These calculated values have been blurred a little, so none is exact

| Compound | Symmetry | System | Method | (-1/-2) level measured from the valence band maximum [eV] |
|---|---|---|---|---|
| alpha-Al2O3 | R-3c | Zr on the Al sublattice immediately neighbouring F at a site normally held by O | approximate HSE06 | 7.25 |